Surrogate-model predictions for possibly hypothetical materials.

| Compound | Functional | Remark | Formation energy [eV/atom] |
|---|---|---|---|
| amorphous silicon aluminum oxynitride (Si0.95Al0.05O0.539N0.958) | ML-r2SCAN+rVV10 | a learned potential made the glass | -1.66 |
| amorphous Ge27Ga6Te67 | ML-r2SCAN+rVV10 | a learned potential made the glass | 0.01 |
| amorphous Al0.61La0.2Hf0.19Ox | ML-r2SCAN+rVV10 | a learned potential made the glass | -3.46 |
| amorphous Si62Al20N18 oxide | ML-r2SCAN+rVV10 | a learned potential made the glass | -2.79 |
| amorphous Hf33Te15Se52 | ML-r2SCAN+rVV10 | a learned potential made the glass | -1.19 |
| amorphous Zr53B47 oxynitride with 42% N | ML-r2SCAN+rVV10 | a learned potential made the glass | -2.33 |
| amorphous La68Al18Ge9Hf5 oxide | ML-r2SCAN+rVV10 | a learned potential made the glass | -3.48 |
| amorphous Al0.35Sn0.33In0.19Ga0.13Ox | ML-r2SCAN+rVV10 | a learned potential made the glass | -2.25 |
| amorphous CH (atomic ratio C:H = 95:5, density 2.424 g/cm³) | ML-r2SCAN+rVV10 | a learned potential made the glass | 0.56 |
| amorphous hafnium aluminum silicon oxynitride (Hf0.73Al0.16Si0.11O0.768N0.768) | ML-r2SCAN+rVV10 | a learned potential made the glass | -2.54 |
| amorphous Ca26S7Se67 | ML-r2SCAN+rVV10 | a learned potential made the glass | -0.74 |
| amorphous W66Nb28Y6 oxide | ML-r2SCAN+rVV10 | a learned potential made the glass | -2.44 |
| amorphous La0.4Zr0.39Ba0.14Ge0.07Ox | ML-r2SCAN+rVV10 | a learned potential made the glass | -3.53 |
| amorphous Al–Ni (63 at.% Al and 37 at.% Ni) | ML-r2SCAN | a learned potential made the glass | -0.35 |
| amorphous Al0.75Ge0.25Ox | ML-r2SCAN+rVV10 | a learned potential made the glass | -2.79 |
| amorphous Ge–Sb–Te–S (18 at.% Ge, 17 at.% Sb, 39 at.% Te and 26 at.% S) | ML-r2SCAN+rVV10 | a learned potential made the glass | -0.08 |